These calculated values have been blurred a little, so none is exact

polar orthorhombic hafnium oxide (space group Pca21, no. 29), C incorporated on the O sublattice (C_O) | approximate DFT-HSE06 | (2+/+) thermodynamic transition level above the valence band edge 2.95 eV
alpha-Al2O3 (space group R-3c), Zn on Al's site next to a vacancy of O | approximate DFT-HSE06 (remark: at or just beyond a band edge in HSE06) | (-/2-) thermodynamic transition level below the conduction band edge 0.34 eV
wurtzite ZnO (space group P63mc), Na on Zn's site next to S on O's site | approximate DFT-HSE06 (remark: Na_Zn–S_O(+5) can rearrange into a lower defect; the host may rearrange around Na_Zn–S_O(+5); Na_Zn–S_O(+5) may not be converged; a level of Na_Zn may be missing; the host may rearrange around S_O(+2)) | E_bind (Na_Zn[-] + S_O[2+] + 4 h⁺ → (Na_Zn–S_O)[5+], isolated defects minus complex) 4.64 eV
monoclinic zirconia, C-Si pair (C_O–Si_Zr) | approximate DFT-HSE06 | E_bind (neutral pair from neutral constituents, isolated defects minus complex) 1.73 eV